# Properties predicted by machine learning for real and hypothetical materials

| Formula | Symmetry | System | Theory | Remark | Result |
|---|---|---|---|---|---|
| amorphous P25.8La3.9O70.3 | - | - | ML-r²SCAN+rVV10 | a learned potential made the glass | tensile modulus 53 GPa |
| Y0.5Bi0.5Sc0.75Lu0.25O3/KTaO3 interface, coherently strained to (001)-oriented KNbO3 | - | - | an ML model of a dielectric-dependent hybrid+SOC | this method failed a lab check | hole barrier from Y0.5Bi0.5Sc0.75Lu0.25O3 into KTaO3 1.0 eV |
| ZnO(10-10) contacted by PtSn | - | - | ML-r²SCAN with HSE06 band edges | this method failed a lab check | n-type SBH 0.1 eV |
| crystalline Ir on amorphous HfSiO4 | - | - | ML-r2SCAN | a learned potential made the glass; this method failed a lab check | effective work function of the metal on the dielectric 5.4 eV |
| As2Mn11O16 | C2/m, no. 12 | - | ML-r²SCAN+U | - | conduction-band effective mass 0.5 mₑ |
| Ga5Sn8 | P2_1/c, no. 14 | (001) facet | ML-r²SCAN+rVV10 | - | E_vac − EF 4.3 eV |
| Lu4S12Zr3 | P-1, no. 2 | - | ML-HSE06 | - | electronic part of the relative permittivity (εel) 6.7 |
| Be2GeSe3 | Immm | - | ML-r²SCAN+rVV10 | - | effective hole mass 0.27 mₑ |
| amorphous Te19.8Al11.6Ge3.9O64.7 | - | - | ML-r²SCAN+rVV10 | a learned potential made the glass | tensile modulus 58 GPa |
| ErS on InP(001) | - | - | ML-r2SCAN | - | interface energy 0.1 J/m^2 |
| CrNi2Pt | P4_2/mmc, no. 131 | (112) facet | ML-r2SCAN | - | E_vac − EF 4.9 eV |
| I4/mmm SrO2(001) on P63mc ZnO(11-20) | - | - | ML-r²SCAN+rVV10 with HSE06 band edges | - | hole barrier from SrO2 into ZnO 0.0 eV |